Values estimated by a neural network for possibly hypothetical materials.

According to ML-r2SCAN, CaGe2Mn4Pt2 (space group C2/m) has a DOS(EF) of 0.407 per eV per atom.
At the ML-r2SCAN shifted to the HSE06 gap level, F8Pb2Ru (space group C2/m) shows a direct absorption edge (α = 10 μm⁻¹) of 5.21 eV.
At the ML-r2SCAN+rVV10 level, Sb2OF8 (space group P4/nmm) shows an energy difference between the first and second conduction bands of 1.12 eV.
At the ML-r2SCAN level, LaNaO8S2 (space group P-1) shows a highest polar LO phonon frequency of 1258 cm-1.
At the ML-r2SCAN+U level, YMn2Cr2Ge2O11 (space group P3m1) shows a mass density of 5.47 g/cm^3.
At the ML-r2SCAN level, Ga2PuSe (space group Cmcm) shows a reflectance at a wavelength of 650 nm of 50.2 %.
According to ML-r2SCAN, CaF16HgY4 (space group P1) has a F_vib including zero-point energy at 200 K of 33.3 meV atom⁻¹.
At the ML-r2SCAN level, the (10-11) As2SrZn2 surface (space group P-3m1) (from the bulk band edges) shows a CBM depth below vacuum of 2.90 eV.
At the ML-r2SCAN level, Cu2Sc3Sn3 (space group P-62m) shows a plasma frequency along the direction where it is highest of 4.55 eV.
At the ML-r2SCAN+rVV10 and r2SCAN level, Cu2MoSe4 (space group I-42m) shows an e⁻ polaron eff. mass of 1.23 m_e.
According to ML-r2SCAN+rVV10, Ag6Mn3S4Sn3Te8 (space group P-1) has a d ln μ/d ln V of the magnetic moment μ of 0.11.
At the ML-r2SCAN + spin-orbit coupling level, Ba3Br2S4Te (space group Amm2) shows a coefficient α of the linear-in-k spin splitting in the conduction band of 0.1972 eV Å.
According to ML-r2SCAN, Hf2Co2Pt (space group P4/mbm) has a mass density of 14.2 g/cm^3.
According to ML-r2SCAN, BaLa2Te4 (space group I-42d) has a maximum energy harvesting figure of merit of 0.63 GPa.
At the ML-r2SCAN level, CoIrNb2Sn2 (space group Pm) shows a m*_DOS (electrons) of 1.02 m_e.
According to ML-r2SCAN+U, BaO5ScSr2 (space group C2221) has a vibrational zero-point energy of 45.4 meV atom⁻¹.